## zirconium diantimonide(10-2) slab in P2_1/m
ML-r²SCAN+rVV10 results
γ_surf: 0.98 J/m2

## Ba9Ca3Y4Co8O30(013) slab in Imma
ML-r²SCAN+U results
γ_surf: 1.08 J/m2

## MgBe3Te4(100) slab in P-43m
ML-DFT (r2SCAN) results
γ_surf: 0.53 J/m2

## Sm3Zn2Si2(100) slab in Cmcm
ML-DFT (r2SCAN) results
γ_surf: 1.35 J/m2